Values estimated by a neural network for known or invented materials (not first-principles results):

[ML-r²SCAN+rVV10] RaGa₂Te₄ (space group Cccm), at a temperature of 300 K: lattice part of the thermal conductivity along c = 1.37 W/m·K
[ML-DFT (r2SCAN)] Al₃Zn₃Ga₇Ge₃N₁₆ (space group P2₁/m), at a temperature of 300 K: lattice part of the thermal conductivity along c = 50 W/m·K
[ML-DFT (r2SCAN)] AuTmO₂ (space group P2₁2₁2), at a temperature of 300 K: lattice part of the thermal conductivity along c = 6.4 W/m·K
[ML-r²SCAN+U] LuPtO3 (space group Pnma), at 300 K: lattice part of the thermal conductivity along c = 4.0 W/m·K
[ML-DFT (r2SCAN)] Cu₄SeP₈ (space group I4₁/a), at a temperature of 300 K: lattice part of the thermal conductivity along c = 1.71 W/m·K
[ML-DFT (r2SCAN)] Rb₃WH₇ (space group Fmm2), at a temperature of 300 K: lattice part of the thermal conductivity along c = 1.32 W/m·K
[ML-r²SCAN+U] Ni₂GaSbO₆ (space group R3), at a temperature of 300 K: lattice part of the thermal conductivity along c = 14.6 W/m·K
[ML-r²SCAN+U] Be₂MnO₄ (space group P2/m), at a temperature of 300 K: lattice part of the thermal conductivity along c = 52 W/m·K
[ML-r²SCAN+rVV10] Na₆Hg₂Bi₆Mo₂S₁₉ (space group P42₁2), at a temperature of 300 K: lattice part of the thermal conductivity along c = 0.63 W/m·K
[ML-r²SCAN+U] Be6NiZr2O12 (space group C2/m), at 300 K: lattice part of the thermal conductivity along c = 14.0 W/m·K
[ML-r²SCAN+rVV10] Rb₂PrCl₅ (space group Pnma), at a temperature of 300 K: lattice part of the thermal conductivity along c = 0.60 W/m·K
[ML-DFT (r2SCAN)] Sr₃Te₂O₉ (space group P6₃/mmc), at a temperature of 300 K: lattice part of the thermal conductivity along c = 1.74 W/m·K